Estimates from a network trained on simulations for materials that may not exist (not calculations)

[ML-HSE06 with spin–orbit coupling] bismuth/Si₁₋ₓGeₓ (x = 0.1875) heterojunction, (001) orientation, at the in-plane lattice constant of Si₀.₅Ge₀.₅: estimated second layer's gap = 0.84 eV
[ML-HSE06 with spin–orbit coupling] indium arsenide/InₓAl₁₋ₓP (x = 0.5) heterojunction, (001) orientation, at the in-plane lattice constant of GaAs: estimated second layer's gap = 2.19 eV
[ML-HSE06 with spin–orbit coupling] AlₓGa₁₋ₓSb (x = 0.125)/Al₀.₃₇₅Ga₀.₆₂₅As₀.₃₇₅Sb₀.₆₂₅ heterojunction, (001) orientation, at the in-plane lattice constant of GaSb: estimated second layer's gap = 0.79 eV
[ML-HSE06 with spin–orbit coupling] gallium arsenide/InₓAl₁₋ₓP (x = 0.5) heterojunction, (001) orientation, at the in-plane lattice constant of GaP: estimated second layer's gap = 1.81 eV
[ML-HSE06 with spin–orbit coupling] InₓGa₁₋ₓSb (x = 0.375)/In₀.₆₈₇₅Al₀.₃₁₂₅As₀.₇₅Sb₀.₂₅ heterojunction, (001) orientation, at the in-plane lattice constant of GaSb: estimated second layer's gap = 0.600 eV
[ML-HSE06 with spin–orbit coupling] Cd0.25Mg0.75S/MgS on GaAs(001): estimated second layer's gap = 4.53 eV
[ML-HSE06 with spin–orbit coupling] gallium phosphide/AlₓGa₁₋ₓAs (x = 0.0625) heterojunction, (110) orientation, at the in-plane lattice constant of GaAs: estimated second layer's gap = 1.39 eV
[ML-HSE06 with spin–orbit coupling] InₓGa₁₋ₓAs (x = 0.9375)/HgₓCd₁₋ₓTe (x = 0.6875) heterojunction, (001) orientation, at the in-plane lattice constant of CdTe: estimated second layer's gap = 0.139 eV
[ML-HSE06 with spin–orbit coupling] In₀.₃₁₂₅Ga₀.₆₈₇₅As₀.₁₈₇₅Sb₀.₈₁₂₅/GaAs₁₋ₓSbₓ (x = 0.625) heterojunction, (110) orientation, at the in-plane lattice constant of InP: estimated second layer's gap = 0.65 eV
[ML-HSE06 with spin–orbit coupling] ZnₓCd₁₋ₓSe (x = 0.4375)/InₓGa₁₋ₓP (x = 0.6875) heterojunction, (001) orientation, at the in-plane lattice constant of Zn₀.₅Cd₀.₅Se: estimated second layer's gap = 1.39 eV
[ML-HSE06 with spin–orbit coupling] In0.3125Ga0.6875As/In0.6875Al0.0625Ga0.25As0.75P0.25 on In0.375Al0.625As(001): estimated second layer's gap = 0.85 eV
[ML-HSE06 with spin–orbit coupling] zinc selenide/GaAs₁₋ₓPₓ (x = 0.8125) heterojunction, (001) orientation, at the in-plane lattice constant of GaAs: estimated second layer's gap = 1.68 eV
[ML-HSE06 with spin–orbit coupling] Si₁₋ₓGeₓ (x = 0.71875)/In₀.₃₁₂₅Al₀.₆₂₅Ga₀.₀₆₂₅P heterojunction, (001) orientation, at the in-plane lattice constant of GaAs: estimated second layer's gap = 2.04 eV
[ML-HSE06 with spin–orbit coupling] In₀.₂₅Al₀.₇₅As₀.₂₅P₀.₇₅/MgS₁₋ₓTeₓ (x = 0.125) heterojunction, (110) orientation, at the in-plane lattice constant of In₀.₃₁₂₅Ga₀.₆₈₇₅As: estimated second layer's gap = 3.31 eV
[ML-HSE06 with spin–orbit coupling] Si₁₋ₓGeₓ (x = 0.53125)/Si₁₋ₓGeₓ (x = 0.40625) heterojunction, (001) orientation, at the in-plane lattice constant of GaAs₀.₄₃₇₅P₀.₅₆₂₅: estimated second layer's gap = 1.03 eV
[ML-HSE06 with spin–orbit coupling] gallium arsenide/GaAs₁₋ₓPₓ (x = 0.9375) heterojunction, (001) orientation, at the in-plane lattice constant of GaAs: estimated second layer's gap = 1.57 eV